Surrogate-model predictions for possibly hypothetical materials (not calculations)

Ga11Cu5Na16 in F-43m, #216; ML-PBEsol; shear modulus: 17.1 GPa
Pnma SrIn2O4(100) on R-3m CsICl2(01-12), fit 2; ML-r2SCAN+rVV10 (remark: this method failed a lab check); work of separation: 0.66 J m-2
PdSn/SiGe(100) metal-semiconductor junction; ML-r2SCAN with HSE06 band edges (remark: this method failed a lab check); ΦBn: 0.77 eV
HfMo2O8 in P2/c; ML-r2SCAN+rVV10; κL (avg., isotopically pure, 300 K, r2SCAN-BTE): 2.74 W/m·K
Si covered by amorphous La0.7Al0.3O1.5; ML-r2SCAN with hybrid band edges (remark: a learned potential made the glass; this method failed a lab check); ΔEc (barrier for electrons): 1.98 eV
CuAl/3C-SiC(100) metal-semiconductor junction; ML-r2SCAN; interface energy: 2.10 J m-2
amorphous ZrO2 covered by Sc3Au, with 4.5 O/nm² at the interface; ML-r2SCAN (remark: a learned potential made the glass); work per unit area to separate the interface without relaxation: 4.51 J m-2
Hg0.4375Cd0.5625S/Al0.75Ga0.25As0.1875Sb0.8125 on Si0.25Ge0.75(001); ML-HSE06 with spin–orbit coupling (remark: this method failed a lab check); barrier height for holes going from Hg0.4375Cd0.5625S to Al0.75Ga0.25As0.1875Sb0.8125: -1.50 eV
Pm-3m ScAl3(100) contact on C2/c SrSiO3(11-1); ML-r2SCAN+rVV10 with HSE06 band edges (remark: this method failed a lab check); ΦBn: 1.27 eV
BeFeLaPo4 in R-3m; ML-r2SCAN+rVV10; E_f: -0.45 eV/atom
Lu3CuO5 in P21/c, at 300 K; ML-r2SCAN; kL (no isotope scattering): 4.7 W/m·K
Bi6GeO10 in R-3m, #166; ML-HSE06; estimated bandgap energy: 2.27 eV
Mg2Sr2As2Se in R-3m, #166, Mg antisite on the Se site; ML-r2SCAN+rVV10 with HSE06 band edges (remark: further charges may be stable); E(+1/0) - E_VBM: 1.45 eV
Tc4Al3Ti2Ge3 in R3m, #160; ML-r2SCAN; E_f: -0.45 eV/atom
(102) InLa2Te surface in P4/mmm, #123; ML-r2SCAN; work function: 3.19 eV
Ca7MgZn2 in I4/mmm, Mg and Ca on each other's sites, charge: 0; ML-r2SCAN; defect formation energy E_form of a closely spaced antisite pair: 0.33 eV
Ga4GeO8 in C2/m, C on O's site; ML-r2SCAN with HSE06 band edges (remark: further charges may be stable); E(0/-1) - E_VBM: 3.02 eV
Sn2NiEr2 in C2/m, #12; ML-HSE06 (remark: 4f levels left out); estimated bandgap energy: 0.00 eV
R-3m Sb(0001) on R-3m B6P(10-11); ML-r2SCAN+rVV10 (remark: this method failed a lab check); work of separation: 1.36 J m-2
Sn3GeO8 in Immm, #71, vanadium substituting for Ge; ML-DD-RSH-CAM (remark: further charges may be stable); E(+1/0) - E_VBM: 1.45 eV
Ru(11-20) contact to 1L-WS2; ML-r2SCAN+rVV10; energy per unit area to separate the interface into unrelaxed slabs: 1.78 J m-2
VPt/Si(100) metal-semiconductor junction, with interfacial Ir; ML-r2SCAN with HSE06 band edges (remark: this method failed a lab check); ΦBn: 0.70 eV
BaZr6S2F22 in P63mc, #186; ML-r2SCAN; hole effective mass: 19.2 m₀
HgMg3Se4 in P-43m, #215, Na substituting for Mg; an ML model of the study of a defect (r2SCAN+rVV10, against HSE06's band edges, with one trapped carrier's self-interaction removed) (remark: further charges may be stable); defect formation energy (DFE) with EF at the center of the band gap, under defect-favoring growth conditions: 0.79 eV
Pm-3m BaNbO3(111) on P63/mmc Cr2AlC(10-10); ML-r2SCAN+rVV10 (remark: this method failed a lab check); work of separation: 2.46 J m-2
Sr8RhAu2Sn in P2/m; ML-r2SCAN; estimated bandgap energy: 0.00 eV
Ru6NaSi4 in P-6m2, #187; an ML model of the bands' velocities (r2SCAN, with PBEsol's spin-orbit correction); ħω_p (r²SCAN): 3.09 eV
MoTiO4F2 in Pc, #7, migration of the Mo vacancy, ion charge: 2, path: the easiest; ML-HSE06 on a learned potential's paths; diffusion barrier: 2.25 eV
(100) IrCoSr2O6 surface in P-1, #2; ML-r2SCAN; work function: 4.20 eV
(112) ZnIr5Ge surface in P4/mmm, #123; ML-RPBE; adsorption energy of atomic sulfur at the GGA-RPBE level: -1.74 eV
Cd6Be5Sr4O15 in Cmcm, #63; ML-HSE06; estimated bandgap energy: 2.93 eV
thallium in cobalt at 550 K; ML-r2SCAN; Gibbs energy of GB segregation: -0.93 eV